Estimates, from a fitted model

Columns: ML-estimated shear modulus [GPa]; ML-estimated bulk modulus K [GPa]; ML-estimated atomic volume Ω [Å³ per atom]
Al2CuNd2O7, 85 160 11.35
SrMnSi2O6, 54 90 12.26
Ho6SO12 [R-3], 66 160 13.14
CrGe2, 85 120 14.39
Mn6SiAlC4, 103 170 10.22
VFeCr, 93 200 12.20
Ge0.48Si0.52, 61 90 21.2
Cd2Cr2MgS9, 19.9 48 21.9
Pt3Y2, 51 140 19.77
CaMgGe2O6, 62 110 11.73
FeTaTb2O7, 84 180 12.16
Zn11Mg2Kr2, 36.5 65 17.29
YB2Se2, 36.2 56 18.09
Nd4Zn3Sn3W2O21, 61 140 12.68
AuTm3, 20.1 63 26.3
NbTmBa2O6, 87 150 14.80
HgSnY2Ba2S8, 23.4 46 25.6
Zn3SiHg2B2O10, 37.1 120 11.81
hafnium tetrabromide [P2/c], 6.6 12 32.5
Hg3Sb1.4925Yb0.4975Te0.0095O0.0005, 12.7 47 26.0
Cu0.8In0.8Ni5.52W0.88, 75 190 12.21
BaSe0.05S0.95O4, 21.0 57 14.48
SrRu0.92Ir0.08O3, 58 180 12.19
NbSZr, 75 140 17.79
In0.5Fe1.5O3, 72 200 11.01